# Learned estimates of DFT results for known or invented materials

Q: What does ML-PBEsol give for the (201) surface of Ti6MoIn in Pm-3?
A: The work function is 4.0 eV.